# Approximate values from a learned model for materials that may not exist (not first-principles results)

[ML-r2SCAN meta-GGA] La2Pd3Si2 (C2/m): Re(ε) at 633 nm = 1.5
[ML-r2SCAN meta-GGA] Ba6Al5Zn7Ga8 (I4/mmm): imaginary part of the dielectric constant due to interband transitions at 1 eV = 27.5
[ML-r2SCAN with HSE06's shift] amorphous Ta oxynitride with 66% N (remark: a learned potential made the glass; this method failed a lab check): index of refraction at 633 nm = 2.639
[ML-r2SCAN meta-GGA] Zn3ScO4F (P-43m): ωLO,max at Γ = 693 cm^-1
[ML-r2SCAN meta-GGA] Ca2CuN2 (C2/m): 44 component of the elastic stiffness tensor in Voigt notation = 37.0 GPa
[ML-r2SCAN meta-GGA] WNi2Ru (P4/mmm): Fermi velocity vF (rms) = 4.00 ×10⁵ m/s
[ML-r2SCAN meta-GGA] CaTiCr3P5 (P63mc): D(EF) = 0.245 per eV per atom
[ML-r2SCAN meta-GGA] Ba5AgGa2 (I4/mcm): 550 nm reflectance = 53.2 %
[ML-r2SCAN with HSE06's shift] glassy Ca0.4Si0.33Al0.27Ox (remark: a learned potential made the glass; this method failed a lab check): index of refraction at 633 nm = 1.640
[ML-r2SCAN+rVV10] C13H10I2F2O (C2/c): crystal density = 2.34 g/cm3
[ML-r2SCAN+rVV10 and r2SCAN] Zr8H12FeK2N12 (R-3): strongest IR peak position = 1170 cm^-1
[ML-r2SCAN meta-GGA] Y3C (P63/mcm): crystal density = 4.43 g/cm3
[ML-r2SCAN meta-GGA] LaIn4Co4Si8 (C2/c): 450 nm reflectance = 51.7 %
[ML-HSE06 hybrid DFT] Sr3GeO (Pm-3m), Sr vacancy (remark: further charges may be stable): (-/0) charge transition level below the CBM = 0.39 eV
[ML-r2SCAN+rVV10] La4F5P (C2/m): imaginary part of the dielectric constant due to interband transitions at 1.5 eV = 6.15
[ML-r2SCAN with HSE06 band edges] BaSrZn2O2S2 (P3m1), point defect V_Sr, in the growth limit that most favours this defect (remark: further charges may be stable): formation energy at the VBM for charge state 0 = 4.32 eV